# Neural-network predictions

When trirutile LiO6TaW is calculated with ML-r2SCAN meta-GGA, the longitudinal e_max is 1.00 C/m2.
We ran ML-r2SCAN meta-GGA on Cs5CuS8 (space group F-43m) and found that its longitudinal e_max is 0.10 C/m2.
When BaCo(SO3)F2 (space group P63) is calculated with ML-r2SCAN+U and HSE06, the longitudinal e_max is 0.48 C/m2.
We ran ML-r2SCAN+rVV10 and r2SCAN on STe (space group P212121) and found that its longitudinal e_max is 0.03 C/m2.
We ran ML-r2SCAN+rVV10 and r2SCAN on Ba8Hg3Sb8Zn (space group Cmc21) and found that its longitudinal e_max is 0.40 C/m2.
We ran ML-r2SCAN+rVV10 and r2SCAN on BaGeS2 (space group I-42d) and found that its longitudinal e_max is 0.36 C/m2.
We ran ML-r2SCAN and HSE06 on Cu2Ga2O5 (space group Pna21) and found that its longitudinal e_max is 0.10 C/m2.
We ran ML-r2SCAN meta-GGA on As2Hf2PtRu (space group I-42d) and found that its longitudinal e_max is 0.30 C/m2.
When Sr2Si2O5(OH)2·H2O (space group Fdd2) is calculated with ML-r2SCAN+rVV10 and r2SCAN, the longitudinal e_max is 0.22 C/m2.
When AlBa2S5Y (space group Cmc21) is calculated with ML-r2SCAN meta-GGA, the longitudinal e_max is 0.11 C/m2.
We ran ML-r2SCAN+rVV10 and r2SCAN on Ba2BeSe3 (space group Cmc21) and found that its longitudinal e_max is 0.25 C/m2.
We ran ML-r2SCAN meta-GGA on Ba2H3NO6 (space group P-62m) and found that its longitudinal e_max is 0.21 C/m2.
When Br4MoO (space group I4) is calculated with ML-r2SCAN+rVV10 and r2SCAN, the longitudinal e_max is 1.47 C/m2.
We ran ML-r2SCAN+rVV10 and r2SCAN on HgMg7Te8 (space group F-43m) and found that its longitudinal e_max is 0.19 C/m2.
When AsBiCa2O6 (space group Cmc21) is calculated with ML-r2SCAN meta-GGA, the longitudinal e_max is 0.22 C/m2.
When N4WZn3 (space group Pmn21) is calculated with ML-r2SCAN meta-GGA, the longitudinal e_max is 0.57 C/m2.
When HgCl (space group F-43m) is calculated with ML-r2SCAN meta-GGA, the longitudinal e_max is 0.32 C/m2.
We ran ML-r2SCAN meta-GGA on B4CuN4Na3 (space group R3c) and found that its longitudinal e_max is 0.26 C/m2.
We ran ML-r2SCAN meta-GGA on P3Rb5Sn (space group R3m) and found that its longitudinal e_max is 0.17 C/m2.
We ran ML-r2SCAN meta-GGA on Al4As4MgS (space group R3m) and found that its longitudinal e_max is 0.09 C/m2.
When Al2S5Sr2 (space group P1) is calculated with ML-r2SCAN+rVV10 and r2SCAN, the longitudinal e_max is 0.44 C/m2.
When CaGa2N4Si (space group I-42m) is calculated with ML-r2SCAN meta-GGA, the longitudinal e_max is 0.86 C/m2.
When Bi2STe2 (space group R3m) is calculated with ML-r2SCAN+rVV10 and r2SCAN, the longitudinal e_max is 0.87 C/m2.
We ran ML-r2SCAN and HSE06 on YPdSb (space group F-43m) and found that its longitudinal e_max is 0.32 C/m2.